Q: What does ML-r2SCAN+rVV10 give for Zn3WS6 [I-42m]?
A: The shear modulus μ is 19 GPa.

Q: What does ML-r2SCAN+rVV10 with HSE06 band edges give for the CuPd(110)–rock salt-structured KBr(110) interface?
A: The Schottky barrier to the conduction band is 2.4 eV.

Q: What does ML-r²SCAN give for a single iridium impurity atom in beta-wolfram?
A: The solution energy relative to the elemental solute is -0.3 eV.

Q: What does ML-r2SCAN+rVV10 with HSE06 band edges give for the Ag(111)–wurtzite-structured AlN(11−20) interface?
A: The Schottky barrier to the conduction band is 3.0 eV.